ML-r2SCAN predicts that orthorhombic Ba₂Ag₂Au₃ [Cmcm] has an absorptive part of the interband relative permittivity at 0.5 eV of 48. ML-r2SCAN gives tetragonal Br₆HNi [I4/mmm] an absorptive part of the interband relative permittivity at 0.5 eV of 11.4. ML-r2SCAN predicts that orthorhombic Ba₂Cu₅Al₅ [Amm2] has an absorptive part of the interband relative permittivity at 0.5 eV of 55. ML-r2SCAN predicts that trigonal SrMg₂ZrGe₂ [P-3m1] has an absorptive part of the interband relative permittivity at 0.5 eV of 19.7. ML-r2SCAN gives monoclinic La₇Mn₇Be₆ [P2₁/m] an absorptive part of the interband relative permittivity at 0.5 eV of 81. ML-r2SCAN gives trigonal Mn₁₄Cu₃Si₂₁Ni₃₀Pt₄ [P-3m1] an absorptive part of the interband relative permittivity at 0.5 eV of 60. ML-r2SCAN gives LaIrPt [Pnma] an absorptive part of the interband relative permittivity at 0.5 eV of 53. ML-r2SCAN predicts that orthorhombic Cu₈PdRh₃Au₆ [Amm2] has an absorptive part of the interband relative permittivity at 0.5 eV of 93. ML-r2SCAN predicts that orthorhombic SiLiSn [Cmmm] has an absorptive part of the interband relative permittivity at 0.5 eV of 26.1. ML-r2SCAN gives hexagonal Nb₃B₂Bi [P6₃/mmc] an absorptive part of the interband relative permittivity at 0.5 eV of 62. ML-r2SCAN gives LuCo4B [P6/mmm] an absorptive part of the interband relative permittivity at 0.5 eV of 82. ML-r2SCAN predicts that triclinic CuHf₂Mo₆ [P-1] has an absorptive part of the interband relative permittivity at 0.5 eV of 105.